Compound  Theory  Remark  Formation energy per atom (ΔEf) [eV atom⁻¹]
melt-quenched amorphous Se0.5Sb0.34As0.16  ML-r²SCAN+D3  a learned potential made the glass  -0.1
melt-quenched amorphous Se0.58As0.23Si0.19  ML-r²SCAN+D3  a learned potential made the glass  -0.2
amorphous Si54Sc20Al18Ti8 oxide  ML-DFT (r2SCAN)  a learned potential made the glass  -3.1
melt-quenched amorphous Se0.5Ga0.23As0.14Sb0.13  ML-r²SCAN+D3  a learned potential made the glass  -0.3
melt-quenched amorphous aluminum silicon oxynitride (Al0.64Si0.36O1.16N0.347)  ML-DFT (r2SCAN)  a learned potential made the glass  -2.6
melt-quenched amorphous Ga0.44As0.28Se0.18Ge0.1  ML-r²SCAN+D3  a learned potential made the glass  -0.3
amorphous Si35Y34Sc31 oxynitride with 30% N  ML-DFT (r2SCAN)  a learned potential made the glass  -2.8
melt-quenched amorphous Si0.46Y0.36La0.18O1.73  ML-DFT (r2SCAN)  a learned potential made the glass  -3.4
melt-quenched amorphous Te0.7Ga0.15Sn0.1Si0.05  ML-r²SCAN+D3  a learned potential made the glass  -0.1
melt-quenched amorphous Te0.55Sb0.16S0.12Si0.11Ge0.06  ML-r²SCAN+D3  a learned potential made the glass  -0.1
melt-quenched amorphous Sr0.36Y0.34Si0.3O1.47  ML-DFT (r2SCAN)  a learned potential made the glass  -3.4
amorphous Ge19S29Se52  ML-r²SCAN+D3  a learned potential made the glass  -0.1
melt-quenched amorphous Si0.44La0.34Mg0.22O1.61  ML-DFT (r2SCAN)  a learned potential made the glass  -3.3
melt-quenched amorphous Si0.53Sr0.37Y0.1O1.58  ML-DFT (r2SCAN)  a learned potential made the glass  -3.2
amorphous Si81Al19 oxide  ML-DFT (r2SCAN)  a learned potential made the glass  -2.9
amorphous La44Si44Ti12 oxide  ML-DFT (r2SCAN)  a learned potential made the glass  -3.4
amorphous La44Si29Ta27 oxide  ML-DFT (r2SCAN)  a learned potential made the glass  -3.3
amorphous Ge32W68  ML-r²SCAN+D3  a learned potential made the glass  -1.3
melt-quenched amorphous Te0.61As0.24Ge0.15  ML-r²SCAN+D3  a learned potential made the glass  0.1
melt-quenched amorphous silicon strontium oxynitride (Si0.54Sr0.46O0.835N0.47)  ML-DFT (r2SCAN)  a learned potential made the glass  -2.4
melt-quenched amorphous Si0.73La0.2Sr0.07O1.83  ML-DFT (r2SCAN)  a learned potential made the glass  -3.1
melt-quenched amorphous lanthanum silicon oxynitride (La0.65Si0.35O1.505N0.113)  ML-DFT (r2SCAN)  a learned potential made the glass  -3.3
melt-quenched amorphous Al0.43Si0.33La0.24O1.66  ML-DFT (r2SCAN)  a learned potential made the glass  -3.2
amorphous Sb49Sr33Al18 oxide  ML-DFT (r2SCAN)  a learned potential made the glass  -2.5